Estimates from a network trained on simulations for real and hypothetical materials (not calculations):

According to ML-r2SCAN with HSE06's shift, amorphous Ti47In14S39 (remark: a learned potential made the glass; this method failed a lab check) has an estimated optical gap E$_{opt}$ from Tauc extrapolation of 2.41 eV.

At the ML-r2SCAN with HSE06's shift level, amorphous 45.4B$_{2}$O$_{3}$·22.7Al$_{2}$O$_{3}$·23.5SiO$_{2}$·8.4MgO (remark: a learned potential made the glass; this method failed a lab check) shows an estimated optical gap E$_{opt}$ from Tauc extrapolation of 7.13 eV.

According to ML-r2SCAN with HSE06's shift, a-Ge$_{15}$Sb$_{13}$Se$_{72}$ (remark: a learned potential made the glass; this method failed a lab check) has an estimated optical gap E$_{opt}$ from Tauc extrapolation of 1.58 eV.

According to ML-r2SCAN with HSE06's shift, amorphous Al95Si5 oxide (remark: a learned potential made the glass; this method failed a lab check) has an estimated optical gap E$_{opt}$ from Tauc extrapolation of 5.60 eV.

At the ML-r2SCAN with HSE06's shift level, amorphous 55Al$_{2}$O$_{3}$·37Ga$_{2}$O$_{3}$·8P$_{2}$O$_{5}$ (remark: a learned potential made the glass; this method failed a lab check) shows an estimated optical gap E$_{opt}$ from Tauc extrapolation of 4.52 eV.

At the ML-r2SCAN with HSE06's shift level, a-Si$_{0.79}$Zn$_{0.21}$O$_{1.302}$N$_{0.325}$ (remark: a learned potential made the glass; this method failed a lab check) shows an estimated optical gap E$_{opt}$ from Tauc extrapolation of 4.74 eV.

According to ML-r2SCAN with HSE06's shift, a-Ge$_{30}$Te$_{33}$Se$_{37}$ (remark: a learned potential made the glass; this method failed a lab check) has an estimated optical gap E$_{opt}$ from Tauc extrapolation of 0.92 eV.

At the ML-r2SCAN with HSE06's shift level, amorphous 73SiO$_{2}$·18GeO$_{2}$·9CaO (remark: a learned potential made the glass; this method failed a lab check) shows an estimated optical gap E$_{opt}$ from Tauc extrapolation of 5.94 eV.

According to ML-r2SCAN with HSE06's shift, amorphous 58Ta$_{2}$O$_{5}$·23La$_{2}$O$_{3}$·19Nb$_{2}$O$_{5}$ (remark: a learned potential made the glass; this method failed a lab check) has an estimated optical gap E$_{opt}$ from Tauc extrapolation of 4.58 eV.

At the ML-r2SCAN with HSE06's shift level, a-Bi$_{13}$Si$_{31}$Se$_{23}$S$_{33}$ (remark: a learned potential made the glass; this method failed a lab check) shows an estimated optical gap E$_{opt}$ from Tauc extrapolation of 1.88 eV.

According to ML-r2SCAN with HSE06's shift, a-Ga$_{29}$Ge$_{32}$Te$_{39}$ (remark: a learned potential made the glass; this method failed a lab check) has an estimated optical gap E$_{opt}$ from Tauc extrapolation of 0.70 eV.

At the ML-r2SCAN with HSE06's shift level, amorphous 25.8Al$_{2}$O$_{3}$·31.4SiO$_{2}$·30.2TiO$_{2}$·12.6GeO$_{2}$ (remark: a learned potential made the glass; this method failed a lab check) shows an estimated optical gap E$_{opt}$ from Tauc extrapolation of 4.49 eV.